Estimated by a model fitted to DFT

According to ML-estimated HSE06, a nearest-neighbor pair of a Mn_i interstitial and substitutional strontium on the hafnium sublattice in HfO2 [Pca21] (remark: shallow levels aren't counted) has a transition level above valence band (+1/0) of 2.6 eV. According to ML-HSE06, a nearest-neighbor pair of a fluorine atom at an interstitial site and a cobalt interstitial in 3C-SiC [F-43m] has a stabilization energy of the pair in Co_i(+1) + F_i(-1) → Co_i–F_i(0) of 0.86 eV.